Crystal	Space group	System	Theory	Remark	Result
Ti2NbTl	P4/mmm	(100) surface	ML-r²SCAN	-	γ_surf 1.9 J m-2
Ag₂ZnGeTe₄	Pmn2₁, No. 31	tellurium vacancy, in the growth environment that most promotes this defect	ML-r2SCAN with HSE06 band edges	further charges may be stable	E_form (EF at midgap) 1.6 eV
amorphous GeO₂-doped SiO₂ (18 mol% GeO₂)	-	-	ML-r²SCAN	a learned potential made the glass	static relative permittivity εr 4.1
crystalline HfMg on amorphous HfO2	-	-	ML-r²SCAN	a learned potential made the glass; this method failed a lab check	EWF 3.5 eV
amorphous Co51Zr49	-	-	ML-r²SCAN	a learned potential made the glass	energy of formation from the elements -0.1 eV/atom
MgSc₂HfSe₆	C2/c, No. 15	-	ML-r2SCAN+rVV10	without LO-TO splitting	highest-frequency Γ mode without LO–TO splitting 295 cm-1
amorphous SiO₂/HfO₂ with a dipole layer of B oxide	-	-	ML-r²SCAN	a learned potential made the glass; this method failed a lab check; the HfO2 is largely crystalline	ΔVT -0.14 V
InP(110)/CsAuCl₃(112) interface	-	-	ML-r2SCAN+rVV10 with HSE06 band edges	-	valence band offset of InP with respect to CsAuCl₃ 0.4 eV
amorphous Si₀.₈₆La₀.₁₄O₁.₃₃N₀.₄	-	-	ML-r²SCAN	a learned potential made the glass	estimated electronic gap counting tail states 3.5 eV
olivine-type MgMnGeO₄	-	-	ML-r2SCAN+U	-	formation enthalpy -2.3 eV/atom
amorphous Si76Mg19B5 oxynitride with 90% N	-	-	ML-r2SCAN+rVV10	a learned potential made the glass	energy of formation from the elements -1.3 eV/atom
LiCu2	P63/mmc	(11-22) surface	ML-LDA	-	γ_surf 1.4 J m-2
BaSrLu₄S₈	Pnma, No. 62	-	ML-HSE06	-	estimated bandgap 2.5 eV
ZrNb₁₃N	P4/mmm, No. 123	-	ML-r2SCAN, quasi-harmonic to first order	-	r2SCAN-calculated average linear thermal expansivity at T = 300 K 7 ×10⁻⁶ K⁻¹
Nb₃W₃Mo₂	Immm, No. 71	-	ML-r²SCAN	-	plasma energy ħω_p 7.0 eV
AlAs0.5P0.5/AlP on Zn0.6875Cd0.3125Se(001)	-	-	ML-HSE06 with spin–orbit coupling	this method failed a lab check	conduction band offset of AlP with respect to AlAs₀.₅P₀.₅ -0.2 eV
K2Pb2S3	I213	-	ML-r2SCAN+rVV10	-	hole effective mass 0.5 m₀
Tc₂HfTaOs₄	P4/mmm, No. 123	-	ML-r²SCAN	-	formation enthalpy -0.2 eV/atom
amorphous Si66Mg34 oxynitride with 26% N	-	-	ML-HSE06	a learned potential made the glass	estimated electronic gap counting tail states 4.4 eV
MnSiO₃	C2/c, No. 15	-	ML-r²SCAN	-	bulk elastic modulus 100 GPa
Sr₃Y₂TeO₉	P3̄m1, No. 164	-	ML-r²SCAN	-	bulk elastic modulus 131 GPa
Sr(OH)Cl	P6₃mc, No. 186	-	ML-r²SCAN	-	electronic part of the relative permittivity at the r²SCAN level 2.6
BaCa3Pt	I4mm	(110) surface	ML-r2SCAN+rVV10	-	γ_surf 0.5 J m-2
amorphous Se₈₀As₁₈Ga₂	-	-	ML-r2SCAN+D3	a learned potential made the glass	form. energy 0.0 eV/atom
ScS(100)/TiSb₂(112)	-	-	ML-r2SCAN+rVV10	this method failed a lab check	work of separation (WoS) 1.1 J m-2
La₃TaO₇(100)/AlGaN₂(100) [wurtzite (11-20)] interface	-	-	ML-r2SCAN+rVV10 with HSE06 band edges	-	valence band offset of La₃TaO₇ with respect to AlGaN₂ -0.9 eV
TiRh₄Zn₃(001) slab	I4/mmm, No. 139	-	an ML model of the study of adsorption in HSE06+D4 (starting from r2SCAN's structures)	-	energy change on hydrogen adsorption using the HSE06 hybrid functional with Grimme's D4 dispersion -0.7 eV
Mo₃Si(111)/ScPdSb(110)	-	-	ML-r2SCAN+rVV10	this method failed a lab check	work of separation (WoS) 3.1 J m-2
Sr₃TaF₁₁(101̄1) slab	R32, No. 155	-	ML-r2SCAN+rVV10	-	γ_surf 0.6 J m-2
amorphous B₄₈W₃₈Ti₁₄	-	-	ML-r²SCAN	a learned potential made the glass	energy of formation from the elements -0.2 eV/atom
Ca₂Y₂O₅	I4/mmm, No. 139	-	ML-r²SCAN	-	estimated bandgap 3.1 eV
Mg₅In₄	I4/m, No. 87	-	ML-r²SCAN	-	estimated bandgap 0.0 eV